Machine-learning estimates for known or invented materials (not simulated directly)

ML-r2SCAN run on ZrP2O7 [Pnnm], at 300 K finished: lattice thermal conductivity κl in the c direction = 1.86 W/mK
ML-r2SCAN+U run on KNiH9C2O10 [P-1], at 300 K finished: lattice thermal conductivity κl in the c direction = 1.66 W/mK
ML-r2SCAN+rVV10 run on TaAgBaS4 [P21/m], at 300 K finished: lattice thermal conductivity κl in the c direction = 0.51 W/mK
ML-r2SCAN+rVV10 run on Mg3Se2O [Cc], at 300 K finished: lattice thermal conductivity κl in the c direction = 7.8 W/mK
ML-r2SCAN+rVV10 run on Na2HgSe2 [I4/mmm], at 300 K finished: lattice thermal conductivity κl in the c direction = 2.40 W/mK
ML-r2SCAN run on In4Y7BN12 [I-4m2], at 300 K finished: lattice thermal conductivity κl in the c direction = 3.8 W/mK
ML-r2SCAN run on Er2S3 [Pnma], at 300 K finished: lattice thermal conductivity κl in the c direction = 2.79 W/mK
ML-r2SCAN run on Eu2SiO4Te [Pbcm], at 300 K finished: lattice thermal conductivity κl in the c direction = 1.88 W/mK
ML-r2SCAN run on Nb2O5 [Cm], at 300 K finished: lattice thermal conductivity κl in the c direction = 2.55 W/mK
ML-r2SCAN+rVV10 run on MgCaSrP2 [Cmc21], at 300 K finished: lattice thermal conductivity κl in the c direction = 3.03 W/mK
ML-r2SCAN run on CdSiP2 [I-42d], at 300 K finished: lattice thermal conductivity κl in the c direction = 12.8 W/mK
ML-r2SCAN+U run on HfNiNa2O4 [P2/c], at 300 K finished: lattice thermal conductivity κl in the c direction = 5.0 W/mK
ML-r2SCAN run on Ga7Sb3Se8S6 [P63/mmc], at 300 K finished: lattice thermal conductivity κl in the c direction = 0.96 W/mK
ML-r2SCAN run on Ga2BeGeN4 [I-4], at 300 K finished: lattice thermal conductivity κl in the c direction = 82 W/mK
ML-r2SCAN run on MgFeF6 [P-1], at 300 K finished: lattice thermal conductivity κl in the c direction = 5.7 W/mK
ML-r2SCAN run on Ca2MgNpN4 [I4/mmm], at 300 K finished: lattice thermal conductivity κl in the c direction = 9.0 W/mK
ML-r2SCAN run on Fe2InP3 [Cc], at 300 K finished: lattice thermal conductivity κl in the c direction = 19.0 W/mK
ML-r2SCAN+U run on Ni3V2FeC6O18 [P-1], at 300 K finished: lattice thermal conductivity κl in the c direction = 7.5 W/mK
ML-r2SCAN+U+rVV10 run on Na2Ge3Cl8 [C2/m], at 300 K finished: lattice thermal conductivity κl in the c direction = 0.77 W/mK
ML-r2SCAN run on BiSc(BO3)2 [R-3], at 300 K finished: lattice thermal conductivity κl in the c direction = 4.1 W/mK
ML-r2SCAN run on PbGe2O4 [Ama2], at 300 K finished: lattice thermal conductivity κl in the c direction = 1.75 W/mK
ML-r2SCAN+rVV10 run on SnCl3 [R-3m], at 300 K finished: lattice thermal conductivity κl in the c direction = 0.38 W/mK
ML-r2SCAN+rVV10 run on GaLiO2 [P-4m2], at 300 K finished: lattice thermal conductivity κl in the c direction = 28.4 W/mK
ML-r2SCAN run on Gd3O8Se2Cl [Pnma], at 300 K finished: lattice thermal conductivity κl in the c direction = 1.27 W/mK